Q: What does ML-r2SCAN+U and HSE06 give for Ca3B7O13I (space group F-43c, No. 219)?
A: The largest shear d is 10 pC/N.

Task: estimate the ML-r2SCAN meta-GGA result for the hafnium zirconium titanium oxide HfZrTi2O8 (space group I-4m2, No. 119).
Answer: largest shear d 1.2 pC/N

Task: estimate the ML-r2SCAN+U and HSE06 result for Mg2CoSbO6 (space group P1, No. 1).
Answer: largest shear d 9 pC/N

Task: estimate the ML-r2SCAN meta-GGA result for Ba3Si2Sb2As4 (space group P21).
Answer: largest shear d 7 pC/N

Q: What does ML-r2SCAN meta-GGA give for K2BGaO4 (space group I-4, No. 82)?
A: The largest shear d is 14 pC/N.

Q: What does ML-r2SCAN+U and HSE06 give for the lithium scandium oxide Li3ScO4 (space group Pmn21, No. 31)?
A: The largest shear d is 24 pC/N.

Q: What does ML-r2SCAN meta-GGA give for the lithium beryllium aluminum sulfide LiBe2AlS4 (space group Pmn21, No. 31)?
A: The largest shear d is 3.3 pC/N.

Task: estimate the ML-r2SCAN and HSE06 result for the cadmium chromium sulfide Cd7Cr22S40 (space group C2, No. 5).
Answer: largest shear d 2.4 pC/N

Q: What does ML-r2SCAN meta-GGA give for AsO2F (space group Cc, No. 9)?
A: The largest shear d is 11 pC/N.

Task: estimate the ML-r2SCAN meta-GGA result for GaSiCN (space group P3m1, No. 156).
Answer: largest shear d 2.4 pC/N

Task: estimate the ML-r2SCAN meta-GGA result for the calcium actinium tantalum sulfide Ca2AcTaS6 (space group Pc, No. 7).
Answer: largest shear d 17 pC/N

Q: What does ML-r2SCAN meta-GGA give for BeInRhSeS3 (space group P1, No. 1)?
A: The largest shear d is 6 pC/N.

Q: What does ML-r2SCAN meta-GGA give for the strontium barium hydride Sr4Ba3H14 (space group P-62m, No. 189)?
A: The largest shear d is 12 pC/N.

Q: What does ML-r2SCAN and HSE06 give for HgGa2S4 (space group I-42m)?
A: The largest shear d is 12 pC/N.

Task: estimate the ML-r2SCAN meta-GGA result for the zinc magnesium selenide ZnMgSe2 (space group Pna21, No. 33).
Answer: largest shear d 7 pC/N

Task: estimate the ML-r2SCAN meta-GGA result for NaBSe2 (space group I-42d, No. 122).
Answer: largest shear d 61 pC/N

Task: estimate the ML-r2SCAN+rVV10 and r2SCAN result for the strontium calcium cadmium antimonide SrCaCdSb2 (space group Cmc21, No. 36).
Answer: largest shear d 21 pC/N

Task: estimate the ML-r2SCAN meta-GGA result for BaSi4P4 (space group P1, No. 1).
Answer: largest shear d 7 pC/N

Task: estimate the ML-r2SCAN meta-GGA result for the copper indium aluminum sulfide Cu2InAlS4 (space group I-42m, No. 121).
Answer: largest shear d 6 pC/N

Q: What does ML-r2SCAN+rVV10 and r2SCAN give for the lead titanium selenide Pb15TiSe17 (space group Pmm2, No. 25)?
A: The largest shear d is 18 pC/N.

Task: estimate the ML-r2SCAN meta-GGA result for MgIn2Si3As4 (space group I-42d, No. 122).
Answer: largest shear d 1.7 pC/N

Task: estimate the ML-r2SCAN meta-GGA result for the gadolinium indium sulfide Gd3InS6 (space group Cmc21, No. 36).
Answer: largest shear d 5 pC/N

Q: What does ML-r2SCAN meta-GGA give for RbPbIO6 (space group P6322, No. 182)?
A: The largest shear d is 1.2 pC/N.

Task: estimate the ML-r2SCAN+rVV10 and r2SCAN result for the zinc gallium aluminum selenide ZnGaAlSe4 (space group I-4, No. 82).
Answer: largest shear d 2.6 pC/N